compound & symmetry & method & energy by which the lowest direct gap exceeds the band gap with the DD-r2SCANH functional [eV] \\
\hline
IrSnCl5 & P2_1, no. 4 & ML-DD-r2SCANH with spin-orbit coupling & 0.043 \\